# Values estimated by a neural network for materials that may not exist

We ran ML-DFT (r2SCAN) on tetragonal SrNb₇Te₉ (P4/mmm, no. 123) and found that its electron-phonon resistivity at 300 K is 180 uOhm cm.
When a neutral Ru-site vacancy (V_Ru) in orthorhombic Lu₂RuO₅ (Pnma, no. 62) (Ru-rich) is calculated with ML-r2SCAN+U, the defect formation enthalpy ΔHf is 3.86 eV.
When an a-Ba₀.₆Ca₀.₄O/gallium nitride gate stack is calculated with ML-r2SCAN with hybrid band edges (remark: a learned potential made the glass; this method failed a lab check), the Ec(Ba₀.₆Ca₀.₄O₁) - Ec(GaN) is 0.91 eV.
When cubic Mn₆AuAl (Pm-3, no. 200) is calculated with ML-DFT (r2SCAN), the B0 is 86 GPa.
We ran ML-r2SCAN+rVV10 on tetragonal Eu₁₂In₆Ir₃O₁₀ (I4/mmm, no. 139) and found that its estimated VBM–CBM gap is 0.00 eV.
When rhombohedral Rh₃IrGaGe₃ (R3, no. 146) is calculated with ML-DFT (r2SCAN), the ΔEf is -0.46 eV atom⁻¹.
When rhombohedral Ti₉Cu₃Te₇As₁₀ (R3m, no. 160) is calculated with ML-DFT (r2SCAN), the rigidity modulus is 35.9 GPa.
We ran ML-DFT (r2SCAN) on Ho3Os (Pnma) and found that its rigidity modulus is 31.2 GPa.
We ran ML-r2SCAN with hybrid band edges on amorphous Zr0.7Al0.3O1.85 on GaN (remark: a learned potential made the glass; this method failed a lab check) and found that its Ec(Zr₀.₇Al₀.₃O₁.₈₅) - Ec(GaN) is 1.66 eV.
We ran ML-DFT (r2SCAN) on LiF5 (P63/mmc) and found that its hole mass is 4.1 mₑ.
When monoclinic MoTi₂Te₆ (C2/m, no. 12) is calculated with ML-hybrid DFT (HSE06), the estimated VBM–CBM gap is 0.00 eV.
We ran ML-r2SCAN+rVV10 with HSE06 band edges on the ML tin disulfide/tantalum (111) interface (remark: this method failed a lab check) and found that its barrier height ΦBn is 0.77 eV.
When CaSO4 (P6222) is calculated with ML-r2SCAN+rVV10, the estimated VBM–CBM gap is 6.42 eV.
When the (100) surface of CeZr7O16 (P1) is calculated with ML-DFT (r2SCAN), the surface energy per unit area is 1.34 J/m2.
When orthorhombic La₂Mn₅CoAs₆ (Pnma, no. 62) is calculated with ML-DFT-PBEsol, the electron-phonon resistivity at 300 K is 173 uOhm cm.
We ran ML-r2SCAN+rVV10 with HSE06 band edges on I-42m Cu2CdSnS4(001) on I4/mmm Ca2ZnN2(001) and found that its Ev(Cu₂CdSnS₄) - Ev(Ca₂ZnN₂) is -0.81 eV.